Machine-learning estimates, not calculations

When the nearest-neighbour configuration of one F atom in place of a host O atom and a single C interstitial in monoclinic HfO2 is calculated with ML-predicted HSE06, the defect-pair binding energy for F_O(+1) + C_i(-2) → F_O–C_i(-1) is 0.98 eV.

When the +1 state of Ag_Si–V_Si pair in silicon is calculated with surrogate r2SCAN, the migration barrier is 1.46 eV.

We ran surrogate HSE06 on a complex of silver at a silicon site and boron on the carbon site in 3C-SiC and found that its binding energy (positive if they attract) (Ag_Si(0) + B_C(-1) → Ag_Si–B_C(-1)) is 1.32 eV.